ML-r2SCAN gives the HgCuCo₂CrGe₂S₈(010) surface in Pmn2₁, no. 31 an E_vac − E_VBM of 5.4 eV.